Estimated by a model fitted to DFT

surrogate HSE06 run on monoclinic Ga2O3, substitutional C on the O site next to a Mn interstitial defect (remark: shallow levels aren't counted) finished: (0/+) defect level above the top of the valence band = 3.11 eV